Values estimated by a neural network for known or invented materials.

| Formula | Symmetry | Functional | Phonon-limited resistivity at 300 K [μΩ cm] |
|---|---|---|---|
| Ni2Ir4Ru3Rh6 | Amm2 | ML-r2SCAN meta-GGA | 23.2 |